Machine-learning estimates for real and hypothetical materials (not first-principles results):

When Cmc2_1 Gd3GaO6(110) on a Fm-3m Li2Te(111) substrate is calculated with ML-r2SCAN+rVV10 (remark: this method failed a lab check), the ideal work of separation (W_sep) is 0.97 J m-2.

When R-3c AlF3(0001) on a C2/m AlNbO4(20-1) substrate is calculated with ML-r2SCAN+rVV10 (remark: this method failed a lab check), the ideal work of separation (W_sep) is 0.89 J m-2.

We ran ML-r2SCAN+rVV10 on Fm-3m RbI(100) on a P4_2/mnm TiO2(100) substrate (remark: this method failed a lab check) and found that its ideal work of separation (W_sep) is 0.31 J m-2.

We ran ML-r2SCAN+rVV10 on Cmc2_1 Rb2Se3(110) on a Pnma Tl2BeO4(001) substrate (remark: this method failed a lab check) and found that its ideal work of separation (W_sep) is 0.68 J m-2.

When Pm-3m Ni3Ge(110) on P-6m2 ZrTe(10-10) is calculated with ML-r2SCAN+rVV10 (remark: this method failed a lab check), the ideal work of separation (W_sep) is 2.03 J m-2.

We ran ML-r2SCAN+rVV10 on Pca2_1 ZrO2(110) on a Pm-3n Mo3Ga(110) substrate (remark: this method failed a lab check) and found that its ideal work of separation (W_sep) is 2.82 J m-2.

We ran ML-r2SCAN+rVV10 on I4/mmm In(001) on a Fm-3m LuN(100) substrate (remark: this method failed a lab check) and found that its ideal work of separation (W_sep) is 0.96 J m-2.

When I4/m Ti4O5(100) on Pnma GeSe(100) is calculated with ML-r2SCAN+rVV10 (remark: this method failed a lab check), the ideal work of separation (W_sep) is 1.56 J m-2.